Machine-learning estimates, not calculations

monoclinic ZrO₂ (P2₁/c), Li–C complex (Liᵢ–C_O) by ML-estimated HSE (remark: shallow levels aren't counted) => (5+/1+) CTL above the VBM 2.72 eV
C (Fd-3m), Li on C's site next to a vacancy of C by ML-estimated HSE (remark: shallow levels aren't counted) => (0/1-) CTL above the VBM 1.53 eV
wurtzite GaN, H–Y complex (Hᵢ–Y_Ga) by estimated HSE (remark: shallow levels aren't counted) => (1+/1-) CTL above the VBM 2.83 eV
4H-SiC, Mg–Ge complex (Mg_C–Ge_C) by ML-estimated HSE (remark: shallow levels aren't counted) => (1+/0) CTL above the VBM 1.04 eV
h-BN (P63/mmc), O on N's site next to Zn on B's site by estimated HSE (remark: shallow levels aren't counted) => (1+/0) CTL above the VBM 0.38 eV
HfO₂ (Pca2₁), N–Lu complex (N_O–Lu_Hf) by ML-predicted HSE (remark: shallow levels aren't counted) => (4+/2+) CTL above the VBM 1.19 eV
MgO (Fm3̄m), Mn–B complex (Mn_Mg–B_Mg) by ML-HSE (remark: shallow levels aren't counted) => (4+/3+) CTL above the VBM 0.19 eV
2H-WSe₂ (P6₃/mmc), vacancy–C complex (V_Se–C_W) by ML-HSE (remark: shallow levels aren't counted) => (0/1-) CTL above the VBM 0.5 eV
monoclinic Ga₂O₃, Li–La complex (Liᵢ–La_Ga) by ML-predicted HSE (remark: shallow levels aren't counted) => (2+/1+) CTL above the VBM 0.34 eV
cubic Y₂O₃, vacancy–Na complex (V_Y–Na_Y) by estimated HSE (remark: shallow levels aren't counted) => (1-/2-) CTL above the VBM 1.74 eV
cubic Sc2O3 (Ia-3), Ag on Sc's site next to S on O's site by ML-HSE (remark: shallow levels aren't counted) => (2+/0) CTL above the VBM 2.15 eV
beta-Si₃N₄, Na–C complex (Na_Si–C_Si) by ML-HSE (remark: shallow levels aren't counted) => (0/1-) CTL above the VBM 1.32 eV
bixbyite In2O3 (Ia-3), C on O's site next to Cl on O's site by ML-estimated HSE (remark: shallow levels aren't counted) => (1+/0) CTL above the VBM 2.56 eV
low quartz (SiO₂), O–N complex (Oᵢ–N_O) by surrogate HSE (remark: shallow levels aren't counted) => (1-/3-) CTL above the VBM 6.1 eV
HfSiO4 (I41/amd), Cd on Si's site next to Mn on Hf's site by ML-estimated HSE (remark: shallow levels aren't counted) => (1-/2-) CTL above the VBM 2.18 eV
CuAu-I ordered In₀.₅Ga₀.₅As, Zr–Cl complex (Zr_In–Cl_As), ordered alloy by ML-predicted HSE (remark: shallow levels aren't counted) => (3+/1+) CTL above the VBM 0.15 eV